Approximate values: calculated results with some random noise added.

Applied to the crystalline W3YN4/hafnium oxide interface, with 4.5 interfacial O atoms per nm² (remark: a learned potential made the glass; doubtful), approximate r2SCAN with HSE06 band edges gives the p-type SBH as 3.65 eV.
Here the p-type SBH for rhombohedral trinickel diselenide (10-11) deposited on orthorhombic La4O4Se3(100) (remark: this method failed a lab check: a barrier's change between two metals on one substrate) is given by approximate r2SCAN+rVV10 with HSE06 band edges as 1.64 eV.
The p-type SBH for monolayer GaSe on Sb(01-12) (remark: this method failed a lab check: a barrier's change between two contacts, against spectra), according to approximate r2SCAN+rVV10 with HSE06 band edges, is about 1.94 eV.
Note that the approximate r2SCAN with hybrid band edges valence band offset (barrier for holes from GaN into LaYO3) for lanthanum yttrium oxide on a gallium nitride substrate (remark: a learned potential made the glass) is about 0.4 eV.
Within approximate r2SCAN with HSE06 band edges, the p-type SBH for Na on InAlAs2(110) (remark: this method failed a lab check: a barrier's change between two contacts on one III–V crystal; this method failed a lab check: a barrier's change between two nitrides or other such compounds on Si or Ge) comes to about 1.0 eV.
For MoNi4 on Si(110) (remark: this method failed its lab check), the p-type SBH expected from approximate r2SCAN with HSE06 band edges is 0.0 eV.
Approximate r2SCAN with hybrid band edges | Hf0.6Sc0.4O1.8 on an indium phosphide substrate (remark: a learned potential made the glass; this method failed its lab check) | valence band offset (barrier for holes from InP into Hf0.6Sc0.4O1.8) | about 2.05 eV
In the approximate r2SCAN+rVV10 with HSE06 band edges description of fcc palladium(110) deposited on orthorhombic yttrium fluoride (010) (remark: this method failed a lab check: a barrier's change between two metals on one substrate), the p-type SBH is about 6.1 eV.
Approximate r2SCAN+rVV10 with HSE06 band edges predicts the p-type SBH for face-centered cubic nickel(111) deposited on cubic MgSe2(110) (remark: this method failed a lab check: a barrier's change between two metals on one substrate) to be 1.08 eV.
The approximate r2SCAN with HSE06 band edges prediction for the p-type SBH of Pt2Ga3 on an In2AsP(110) substrate (remark: this method failed its lab check) is about 0.8 eV.
For the p-type SBH for trigonal hafnium ditelluride (0001) deposited on monoclinic indium germanate (110) (remark: this method failed a lab check: a barrier's change between two metals on one substrate), the approximate r2SCAN+rVV10 with HSE06 band edges value is about 3.5 eV.
For the p-type SBH for Pd5In3 on an InAlP2(001) substrate (remark: this method failed its lab check), the approximate r2SCAN with HSE06 band edges value is about 0.82 eV.
Evaluating the p-type SBH for Pd5In3 on a boron phosphide (001) substrate (remark: this method failed its lab check) with approximate r2SCAN with HSE06 band edges gives 0.44 eV.
At the approximate r2SCAN with HSE06 band edges level, the p-type SBH for vanadium diboride on a 4H-SiC(000-1) substrate (remark: this method failed its lab check) is 1.93 eV.
The approximate r2SCAN with HSE06 band edges number for the p-type SBH of YIr on AlGaN2(10-10) (remark: this method failed its lab check) is 1.88 eV.
